Surrogate-model predictions

hafnon (HfO<sub>4</sub>Si), fluorine–zinc complex (F<sub>O</sub>–Zn<sub>Hf</sub>) by surrogate hybrid DFT (HSE06) → E<sub>b</sub> ((F<sub>O</sub>-Zn<sub>Hf</sub>)[3−] formed from F<sub>O</sub>[−] + Zn<sub>Hf</sub>[2−], energy released on pairing) -0.21 eV
GaInO<sub>4</sub>Zn in P2/m, sodium–scandium complex (Na<sub>Ga</sub>–Sc<sub>Ga</sub>), ordered alloy by ML-estimated hybrid DFT (HSE06) → E<sub>b</sub> ((Na<sub>Ga</sub>-Sc<sub>Ga</sub>)[−] formed from Na<sub>Ga</sub>[−] + Sc<sub>Ga</sub>[0], energy released on pairing) 0.08 eV
c-BN, fluorine–hydrogen complex (F<sub>i</sub>–H<sub>i</sub>) by ML-hybrid DFT (HSE06) → E<sub>b</sub> ((F<sub>i</sub>-H<sub>i</sub>)[2−] formed from F<sub>i</sub>[−] + H<sub>i</sub>[−], energy released on pairing) -0.1 eV
CuAu-type In<sub>0.5</sub>Ga<sub>0.5</sub>As, titanium–potassium complex (Ti<sub>Ga</sub>–K<sub>i</sub>), ordered alloy by surrogate hybrid DFT (HSE06) → E<sub>b</sub> ((Ti<sub>Ga</sub>-K<sub>i</sub>)[2+] formed from Ti<sub>Ga</sub>[+] + K<sub>i</sub>[+], energy released on pairing) -0.23 eV
alpha-Al<sub>2</sub>O<sub>3</sub> in R-3c, lithium–manganese complex (Li<sub>Al</sub>–Mn<sub>i</sub>) by ML-estimated hybrid DFT (HSE06) → E<sub>b</sub> ((Li<sub>Al</sub>-Mn<sub>i</sub>)[2+] formed from Li<sub>Al</sub>[−] + Mn<sub>i</sub>[3+], energy released on pairing) 3.22 eV
zinc blende AlAs in F-43m, magnesium–iron complex (Mg<sub>Al</sub>–Fe<sub>i</sub>) by estimated hybrid DFT (HSE06) → E<sub>b</sub> ((Mg<sub>Al</sub>-Fe<sub>i</sub>)[0] formed from Mg<sub>Al</sub>[−] + Fe<sub>i</sub>[+], energy released on pairing) 0.61 eV
HfZrO4 in Pc, Ca on Zr's site next to Ta on Hf's site, an ordered alloy by estimated hybrid DFT (HSE06) → E<sub>b</sub> ((Ca<sub>Zr</sub>-Ta<sub>Hf</sub>)[5−] formed from Ca<sub>Zr</sub>[2−] + Ta<sub>Hf</sub>[3−], energy released on pairing) -0.61 eV
Si-I, germanium–manganese complex (Ge<sub>Si</sub>–Mn<sub>i</sub>) by estimated hybrid DFT (HSE06) → E<sub>b</sub> (n-type limit, E<sub>F</sub> = E<sub>c</sub>, energy released on pairing) 0.02 eV
molybdenite (MoS<sub>2</sub>) in P6<sub>3</sub>/mmc, oxygen–scandium complex (O<sub>S</sub>–Sc<sub>Mo</sub>) by ML-predicted hybrid DFT (HSE06) → E<sub>b</sub> (neutral pair from neutral constituents, energy released on pairing) 0.62 eV
m-O<sub>2</sub>Zr, sulfur–hydrogen complex (S<sub>O</sub>–H<sub>i</sub>) by ML-predicted hybrid DFT (HSE06) → E<sub>b</sub> ((S<sub>O</sub>-H<sub>i</sub>)[+] formed from S<sub>O</sub>[0] + H<sub>i</sub>[+], energy released on pairing) 0.31 eV
monoclinic HfO<sub>2</sub> in P2<sub>1</sub>/c, aluminum–tellurium complex (Al<sub>Hf</sub>–Te<sub>O</sub>) by ML-hybrid DFT (HSE06) → E<sub>b</sub> ((Al<sub>Hf</sub>-Te<sub>O</sub>)[3+] formed from Al<sub>Hf</sub>[−] + Te<sub>O</sub>[4+], energy released on pairing) 3.67 eV
cubic O<sub>3</sub>Y<sub>2</sub> in Ia-3, lithium–hydrogen complex (Li<sub>Y</sub>–H<sub>i</sub>) by ML-estimated hybrid DFT (HSE06) → E<sub>b</sub> ((Li<sub>Y</sub>-H<sub>i</sub>)[−] formed from Li<sub>Y</sub>[2−] + H<sub>i</sub>[+], energy released on pairing) 1.27 eV
zinc-blende GaAs in F-43m, Hf on Ga's site next to a vacancy of As by surrogate hybrid DFT (HSE06) → E<sub>b</sub> (neutral pair from neutral constituents, energy released on pairing) 1.59 eV
rutile O<sub>2</sub>Sn, magnesium–vacancy complex (Mg<sub>Sn</sub>–V<sub>O</sub>) by ML-predicted hybrid DFT (HSE06) → E<sub>b</sub> (E<sub>F</sub> = E<sub>v</sub> + E<sub>g</sub>/2, energy released on pairing) 2.32 eV
hexagonal La<sub>2</sub>O<sub>3</sub>, bromine–silicon complex (Br<sub>O</sub>–Si<sub>La</sub>) by surrogate hybrid DFT (HSE06) → E<sub>b</sub> ((Br<sub>O</sub>-Si<sub>La</sub>)[0] formed from Br<sub>O</sub>[+] + Si<sub>La</sub>[−], energy released on pairing) 1.23 eV
quartz (O<sub>2</sub>Si) in P3<sub>2</sub>21, boron–hafnium complex (B<sub>Si</sub>–Hf<sub>Si</sub>) by surrogate hybrid DFT (HSE06) → E<sub>b</sub> (neutral pair from neutral constituents, energy released on pairing) 0.52 eV
Ge-I, aluminum–zinc complex (Al<sub>Ge</sub>–Zn<sub>Ge</sub>) by ML-hybrid DFT (HSE06) → E<sub>b</sub> ((Al<sub>Ge</sub>-Zn<sub>Ge</sub>)[3−] formed from Al<sub>Ge</sub>[−] + Zn<sub>Ge</sub>[2−], energy released on pairing) -0.93 eV
Si2N2O in Cmc21, As on Si's site next to Se on O's site by ML-predicted hybrid DFT (HSE06) → E<sub>b</sub> ((As<sub>Si</sub>-Se<sub>O</sub>)[+] formed from As<sub>Si</sub>[+] + Se<sub>O</sub>[0], energy released on pairing) 0.66 eV
zinc-blende GaP in F-43m, Te on P's site next to interstitial Fe by ML-estimated hybrid DFT (HSE06) → E<sub>b</sub> ((Te<sub>P</sub>-Fe<sub>i</sub>)[+] formed from Te<sub>P</sub>[+] + Fe<sub>i</sub>[0], energy released on pairing) 0.06 eV
rock salt MgO, carbon–gallium complex (C<sub>Mg</sub>–Ga<sub>Mg</sub>) by ML-predicted hybrid DFT (HSE06) → E<sub>b</sub> ((C<sub>Mg</sub>-Ga<sub>Mg</sub>)[3+] formed from C<sub>Mg</sub>[2+] + Ga<sub>Mg</sub>[+], energy released on pairing) -0.1 eV
wurtzite ZnO in P63mc, Si on Zn's site next to interstitial vanadium (V, which isn't a vacancy) by estimated hybrid DFT (HSE06) → E<sub>b</sub> ((Si<sub>Zn</sub>-vanadium<sub>i</sub>)[3+] formed from Si<sub>Zn</sub>[2+] + vanadium<sub>i</sub>[+], energy released on pairing) -1.02 eV
β-N<sub>4</sub>Si<sub>3</sub> in P6<sub>3</sub>/m, calcium–zirconium complex (Ca<sub>Si</sub>–Zr<sub>Si</sub>) by ML-estimated hybrid DFT (HSE06) → E<sub>b</sub> ((Ca<sub>Si</sub>-Zr<sub>Si</sub>)[2−] formed from Ca<sub>Si</sub>[2−] + Zr<sub>Si</sub>[0], energy released on pairing) 0.15 eV
Cu<sub>2</sub>O in Pn-3m, gallium–sodium complex (Ga<sub>O</sub>–Na<sub>i</sub>) by surrogate hybrid DFT (HSE06) → E<sub>b</sub> (n-type limit, E<sub>F</sub> = E<sub>c</sub>, energy released on pairing) 0.81 eV
alpha-OSn in P4/nmm, silver–gallium complex (Ag<sub>Sn</sub>–Ga<sub>Sn</sub>) by ML-predicted hybrid DFT (HSE06) → E<sub>b</sub> (neutral pair from neutral constituents, energy released on pairing) 0.39 eV